Surrogate-model predictions

formula & space group & case & method & remark & result \\
\hline
HfZrO4 & Pc & single La atom replacing Zr and the Na-on-Hf substitution side by side, an ordered alloy & estimated HSE06 & shallow levels aren't counted & -2/-4 charge-state transition energy above the VBM 1.84 eV \\
bixbyite Sc2O3 & - & substitutional Ge on the Sc sublattice paired with Zn at a Sc site & ML-estimated HSE06 & shallow levels aren't counted & ε(+1/0) − E_V 0.94 eV \\